ML-HSE06 with spin–orbit coupling gives In0.125Ga0.875As/Si0.65625Ge0.34375 on Si0.25Ge0.75(001) (remark: this method failed a lab check) a conduction band step from In0.125Ga0.875As to Si0.65625Ge0.34375 of -0.22 eV.
ML-HSE06 with spin–orbit coupling gives a SiGe (Ge fraction 0.8125)/GaAsP (P fraction 0.3125) heterostructure, pseudomorphic on Si0.75Ge0.25(001) (remark: this method failed a lab check) a conduction band step from Si0.1875Ge0.8125 to GaAs0.6875P0.3125 of 0.14 eV.
ML-HSE06 with spin–orbit coupling gives an In0.25Al0.3125Ga0.4375N/AlGaN (Al fraction 0.5625) heterostructure, pseudomorphic on GaN(10−10) (remark: this method failed a lab check) a conduction band step from In0.25Al0.3125Ga0.4375N to Al0.5625Ga0.4375N of 0.85 eV.
ML-HSE06 with spin–orbit coupling predicts that a Ge/SiGe (Ge fraction 0.875) heterostructure, pseudomorphic on Al0.5625Ga0.4375P(001) (remark: this method failed a lab check) has a conduction band step from Ge to Si0.125Ge0.875 of -0.09 eV.
ML-HSE06 with spin–orbit coupling gives an In0.625Ga0.375As0.875P0.125/Hg0.125Zn0.3125Mg0.5625Se heterostructure, pseudomorphic on InP(001) (remark: this method failed a lab check) a conduction band step from In0.625Ga0.375As0.875P0.125 to Hg0.125Zn0.3125Mg0.5625Se of 0.58 eV.
ML-HSE06 with spin–orbit coupling predicts that an InAsSb (Sb fraction 0.25)/InAlAs (In fraction 0.875) heterostructure, pseudomorphic on InP0.6875Sb0.3125(001) (remark: this method failed a lab check) has a conduction band step from InAs0.75Sb0.25 to In0.875Al0.125As of 0.10 eV.
ML-HSE06 with spin–orbit coupling predicts that a CdS0.6875Se0.0625Te0.25/AlAsP (P fraction 0.4375) heterostructure, pseudomorphic on GaSb(001) (remark: this method failed a lab check) has a conduction band step from CdS0.6875Se0.0625Te0.25 to AlAs0.5625P0.4375 of 0.34 eV.
ML-HSE06 with spin–orbit coupling gives a ZnS0.3125Se0.5Te0.1875/InP heterostructure, pseudomorphic on In0.25Ga0.75As(001) (remark: this method failed a lab check) a conduction band step from ZnS0.3125Se0.5Te0.1875 to InP of -0.35 eV.
ML-HSE06 with spin–orbit coupling predicts that Al0.125Ga0.875As/In0.375Ga0.625As on AlAs(110) (remark: this method failed a lab check) has a conduction band step from Al0.125Ga0.875As to In0.375Ga0.625As of -0.33 eV.
ML-HSE06 with spin–orbit coupling gives an InGaP (In fraction 0.5625)/InAlP (In fraction 0.1875) heterostructure, pseudomorphic on GaAs(001) (remark: this method failed a lab check) a conduction band step from In0.5625Ga0.4375P to In0.1875Al0.8125P of -0.22 eV.
ML-HSE06 with spin–orbit coupling gives a GaAs/In0.4375Ga0.5625As0.9375Sb0.0625 heterostructure, pseudomorphic on GaP(001) (remark: this method failed a lab check) a conduction band step from GaAs to In0.4375Ga0.5625As0.9375Sb0.0625 of -0.48 eV.
ML-HSE06 with spin–orbit coupling predicts that an InGaP (In fraction 0.4375)/AlGaAs (Al fraction 0.3125) heterostructure, pseudomorphic on In0.625Al0.375As(001) (remark: this method failed a lab check) has a conduction band step from In0.4375Ga0.5625P to Al0.3125Ga0.6875As of -0.01 eV.
ML-HSE06 with spin–orbit coupling predicts that a Ge/Al0.5Ga0.5As0.5P0.4375Sb0.0625 heterostructure, pseudomorphic on InP(001) (remark: this method failed a lab check) has a conduction band step from Ge to Al0.5Ga0.5As0.5P0.4375Sb0.0625 of 0.35 eV.
ML-HSE06 with spin–orbit coupling predicts that an InGaSb (In fraction 0.0625)/Al0.75Ga0.25As0.25Sb0.75 heterostructure, pseudomorphic on GaSb(001) (remark: this method failed a lab check) has a conduction band step from In0.0625Ga0.9375Sb to Al0.75Ga0.25As0.25Sb0.75 of 0.39 eV.
ML-HSE06 with spin–orbit coupling gives a GaAsSb (Sb fraction 0.3125)/ZnSe heterostructure, pseudomorphic on GaAs(001) (remark: this method failed a lab check) a conduction band step from GaAs0.6875Sb0.3125 to ZnSe of 0.03 eV.
ML-HSE06 with spin–orbit coupling gives In0.4375Al0.5625As0.0625P0.4375Sb0.5/In0.3125Al0.6875As on GaAs0.625Sb0.375(001) (remark: this method failed a lab check) a conduction band step from In0.4375Al0.5625As0.0625P0.4375Sb0.5 to In0.3125Al0.6875As of -0.06 eV.